These calculated values have been blurred a little, so none is exact.

Within approximate r2SCAN+rVV10, the work of separation for Cu(001) deposited on LaAlO3(10−14) (remark: this method failed a lab check: a work of adhesion's change between two substrates) comes to about 1.17 J/m².
For MoN(10-10) grown on NiO(100) (remark: this method failed a lab check: work of separation), the approximate r2SCAN+rVV10 work of separation is 2.51 J/m².
The work of separation for Cu2MgSiS4(110) grown on La2GeI2(0001), according to approximate r2SCAN+rVV10, is about 0.30 J/m².
In approximate r2SCAN+rVV10, the work of separation associated with Ta2O5(100) grown on WS2(0001) is 0.59 J/m².
For the work of separation of Mo2GaC(10-10) grown on LuPO4(100) (remark: this method failed a lab check: work of separation), approximate r2SCAN+rVV10 yields about 0.3 J/m².
Our approximate r2SCAN+rVV10 estimate of the work of separation for Fm-3m GeTe(100) on P63/mmc InGaO3(11-20) is 1.13 J/m².
For δ-NbN(100) grown on ThSe(100), the work of separation at the approximate r2SCAN+rVV10 level of theory is about 0.63 J/m².
The approximate r2SCAN+rVV10 data give the work of separation for TiN(100) grown on Sr2TiO4(001) (remark: this method failed a lab check: work of separation) as about 1.2 J/m².
Result for Fm-3m LaH2(111) on Fm-3m BaSe(100) (remark: this method failed a lab check: work of separation), approximate r2SCAN+rVV10 level, work of separation: about 0.69 J/m².
Our approximate r2SCAN+rVV10 estimate of the work of separation for WN(0001) grown on Lu2WO6(001) (remark: this method failed a lab check: work of separation) is 3.19 J/m².
For CuMnAs(100) grown on CuPN2(110) (remark: this method failed a lab check: work of separation), the approximate r2SCAN+rVV10 work of separation is 2.15 J/m².
Approximate r2SCAN+rVV10 puts the work of separation for Fm-3m GeTe(110) on R-3m LaSb5O12(10-14) at 1.38 J/m².
